Output of a DFT surrogate for materials that may not exist (not simulated directly):

Task: estimate the ML-DFT-r2SCAN result for amorphous Si0.9Al0.1O1.04N0.61 (remark: a learned potential made the glass).
Answer: static dielectric constant 5.86